Machine-learning estimates, not calculations

cubic In2O3, Ba_In-Cu_In pair / ML-predicted HSE06 (remark: shallow levels aren't counted) / thermodynamic charge transition level (-1/-2) from the valence band: 1.87 eV
InGaZnO4, Ca interstitial [+2], ordered crystalline / ML-estimated r2SCAN / activation energy for migration: 1.16 eV
zinc-blende ZnTe, Sr_i^+2 / ML-r2SCAN / diffusion barrier: 1.3 eV
monoclinic ZrO2, complex of C at a site normally held by O and Cr at an interstitial site at nearest-neighbour separation / estimated HSE06 (remark: shallow levels aren't counted) / thermodynamic 0/-1 level above the valence band: 3.62 eV
zinc-blende GaSb, Ga_Sb substitutional defect with substitutional S on the Sb site as its nearest neighbour / ML-HSE06 / binding energy with pair and constituents neutral: 1.04 eV
wurtzite GaN, P occupying one Ga site next to the Sn_Ga substitutional defect / surrogate HSE06 (remark: shallow levels aren't counted) / +3/+1 level relative to the VBM: 2.35 eV
hexagonal La2O3, interstitial Mn atom and Sn at a site normally held by La side by side / surrogate HSE06 / reaction energy gain for Sn_La(+1) + Mn_i(+2) → Sn_La–Mn_i(+3): 0.54 eV
4H-SiC (P63mc), As_Si-Mg_Si pair / ML-estimated HSE06 / charge-conserving binding energy for As_Si(+1) + Mg_Si(-1) → As_Si–Mg_Si(0): 0.55 eV
cubic BN, nearest-neighbour pair of Al at a site normally held by B and Ca occupying one B site / ML-HSE06 (remark: shallow levels aren't counted) / E(+1/0) − E_VBM: 0.67 eV
diamond cubic Si (Fd-3m), one K atom in an interstitial position in the first coordination shell of one Cl atom in an interstitial position / surrogate HSE06 / energy released by the reaction Cl_i(0) + K_i(+1) + e⁻ → Cl_i–K_i(0): 0.57 eV
zinc-blende GaP, Ba_Ga-O_i pair / ML-predicted HSE06 / binding energy (positive if they attract) (Ba_Ga(+1) + O_i(0) → Ba_Ga–O_i(+1)): 0.62 eV
low quartz (SiO2), C in place of one O atom next to a Si vacancy / ML-predicted HSE06 / binding energy of the -2 complex: 5.29 eV
bulk 2H-MoS2, C_S-Sn_Mo complex / ML-predicted HSE06 / defect-pair binding energy for C_S(0) + Sn_Mo(0) → C_S–Sn_Mo(0): 0.6 eV
HfO2 (P21/c), Se migration by the interstitial mechanism, monoclinic, charge 0 / estimated HSE06 / hopping barrier for long-range diffusion: 2.09 eV
wurtzite AlN, nearest-neighbor pair of a Zn_Al substitution and indium replacing an aluminum atom / ML-HSE06 / association energy for In_Al(0) + Zn_Al(+1) → In_Al–Zn_Al(+1): 0.01 eV
theta-Al2O3 (C2/m), substitutional S on the O site next to the Fe-on-Al substitution / ML-HSE06 / binding energy (positive if they attract) (Fe_Al(0) + S_O(0) → Fe_Al–S_O(0)): 0.45 eV
zinc-blende SiGe (F-43m), first-neighbour pair formed by a single Ni interstitial and one Ga atom in place of a host Si atom, an ordered alloy / estimated HSE06 (remark: shallow levels aren't counted) / 0/-1 level, VBM-referenced: 0.44 eV
HfZrO4 (Pc), nearest-neighbour configuration of one Ca atom in place of a host Hf atom and Ca on the Zr sublattice, an ordered alloy / ML-HSE06 (remark: shallow levels aren't counted) / transition level above valence band (+1/0): 0.52 eV
zinc-blende GaAs, substitutional Zn on the Ga site with the Ga_i defect as its nearest neighbour / ML-estimated HSE06 / binding energy (positive if they attract) (Zn_Ga(-1) + Ga_i(+3) → Zn_Ga–Ga_i(+2)): 1.44 eV
Si3N4 (P63/m), Ga hopping via vacancies, β-phase, on N's site, paired with a vacancy of N, charge +1 / ML-predicted r2SCAN / migration barrier: 4.43 eV
quartz-type GeO2, Nb_Ge-W_Ge complex / ML-estimated HSE06 (remark: shallow levels aren't counted) / +1/0 level relative to the VBM: 4.43 eV
BAs (F-43m), germanium hopping via vacancies, zinc-blende, on B's site, paired with a vacancy of B, charge 0 / ML-predicted HSE06 / diffusion barrier: 4.07 eV
SnO2, interstitial Cr atoms in the +2 charge state, rutile / ML-estimated r2SCAN / migration enthalpy: 0.83 eV
NiSi2, Ge on the Si site paired with a Si vacancy, fluorite-type / estimated r2SCAN / migration barrier: 1.54 eV
zinc-blende AlAs (F-43m), complex of a Hf atom occupying an Al site and a Ni atom at an interstitial site / surrogate HSE06 / binding energy in the neutral charge state: 0.28 eV
YF3, Sr(i)(+2), orthorhombic / ML-r2SCAN / rate-limiting migration barrier: 1.52 eV
ZnO, B interstitial carrying total charge -1, wurtzite / ML-r2SCAN / migration barrier: 1.29 eV
bulk 2H-WS2, In atom occupying a W site paired with a Sc atom occupying a W site / estimated HSE06 / reaction energy gain for In_W(-1) + Sc_W(-1) → In_W–Sc_W(-2): -0.43 eV
anatase TiO2, interstitial H immediately neighbouring Sr occupying one Ti site / ML-HSE06 (remark: shallow levels aren't counted) / +1/-1 level, VBM-referenced: 1.31 eV
wurtzite BeO, gallium substituting for oxygen beside an arsenic atom occupying a beryllium site / estimated HSE06 / binding energy when E_F lies at the conduction band's bottom: -1.02 eV
TiC, Ge_C–V_C complex, rock-salt / ML-estimated r2SCAN / migration energy: 4.6 eV
rock-salt MgO, Be on Mg's site next to N on O's site / ML-estimated HSE06 / equilibrium binding energy at the conduction band's bottom: 0.41 eV